The neutral copper vacancy in copper germanide [Pm-3m, No. 221] (Cu-rich chemical potentials) was studied in ML-r2SCAN, where its formation energy equals 0.5 eV.